1. monolayer PtTe2 on Pd(100): ML-r2SCAN+rVV10 unrelaxed work of separation W_sep 2.06 J m-2
2. nickel ditelluride/single-layer hafnium diselenide junction: ML-r2SCAN+rVV10 unrelaxed work of separation W_sep 0.28 J m-2
3. monolayer SnSe2 on ZrSiSe: ML-r2SCAN+rVV10 unrelaxed work of separation W_sep 0.25 J m-2
4. cadmium(0001)/single-layer indium monoselenide junction: ML-r2SCAN+rVV10 unrelaxed work of separation W_sep 0.37 J m-2
5. tantalum nitride (110)/single-layer zirconium nitride chloride junction: ML-r2SCAN+rVV10 unrelaxed work of separation W_sep 1.57 J m-2
6. vanadium(110)/single-layer gallium(II) sulfide junction: ML-r2SCAN+rVV10 unrelaxed work of separation W_sep 4.53 J m-2
7. monolayer WSSe (Se side down) on Y(0001): ML-r2SCAN+rVV10 unrelaxed work of separation W_sep 1.45 J m-2
8. palladium(111)/single-layer bismuth telluride junction: ML-r2SCAN+rVV10 unrelaxed work of separation W_sep 1.86 J m-2
9. monolayer PdSe2 on Ta(111): ML-r2SCAN+rVV10 unrelaxed work of separation W_sep 6.62 J m-2
10. monolayer WS2 on ZrTe2: ML-r2SCAN+rVV10 unrelaxed work of separation W_sep 0.27 J m-2
11. gold(100)/single-layer tin selenide junction: ML-r2SCAN+rVV10 unrelaxed work of separation W_sep 1.02 J m-2
12. platinum(111)/single-layer h-BN junction: ML-r2SCAN+rVV10 unrelaxed work of separation W_sep 0.49 J m-2
13. aluminum(110)/single-layer germanium monosulfide junction: ML-r2SCAN+rVV10 unrelaxed work of separation W_sep 1.12 J m-2
14. copper(100)/single-layer arsenene junction: ML-r2SCAN+rVV10 unrelaxed work of separation W_sep 1.23 J m-2
15. niobium diselenide/single-layer bismuth telluride junction: ML-r2SCAN+rVV10 unrelaxed work of separation W_sep 0.28 J m-2
16. monolayer MoSSe (S side down) on Pb(111): ML-r2SCAN+rVV10 unrelaxed work of separation W_sep 0.46 J m-2